These calculated values have been blurred a little, so none is exact

approximate HSE06 gives the La_Hf-Si_Hf pair in monoclinic HfO2 (remark: the host may rearrange around La_Hf–Si_Hf(+2); the host may rearrange around La_Hf(+1)) an energy gain upon La_Hf(+1) + Si_Hf(+1) → La_Hf–Si_Hf(+2) of 1.08 eV.

approximate r2SCAN gives substitutional Fe on the Ga sublattice diffusing with a Ga vacancy [-3] in GaN (wurtzite, unpaired electrons: 5) a migration enthalpy (within the (0 0 1) plane) of 1.83 eV.

approximate HSE06 predicts that Mg at a site normally held by Si and interstitial H on neighbouring sites in alpha-quartz SiO2 (remark: the host may rearrange around Mg_Si–H_i(+2); the host may rearrange around Mg_Si(+1); a lower state of Mg_Si(+1) may be missing) has a binding energy (positive if they attract) (Mg_Si(+1) + H_i(+1) → Mg_Si–H_i(+2)) of 1.31 eV.

approximate HSE06 predicts that the Nb_Zr-Y_Zr pair in monoclinic ZrO2 has a transition level above valence band (-1/-2) of 3.92 eV.

approximate HSE06 predicts that Ta on Hf's site next to Y on Zr's site in HfZrO4 (space group Pc) (an ordered alloy) has a thermodynamic 0/-1 level above the valence band of 4.83 eV.

approximate HSE06 gives C occupying one Si site directly beside the Co interstitial in diamond cubic Si (space group Fd-3m) a binding energy (positive if they attract) (C_Si(0) + Co_i(0) → C_Si–Co_i(0)) of 0.2 eV.

approximate HSE06 predicts that Al on La's site next to Al on La's site in hexagonal La2O3 has a binding energy (Fermi level at the host's own trapped hole's level) of -0.68 eV.

approximate HSE06 gives a single N atom replacing O immediately neighbouring a vacancy on the O sublattice in sinoite (Si2N2O) a complex binding energy with E_F at the conduction band's bottom of -0.57 eV.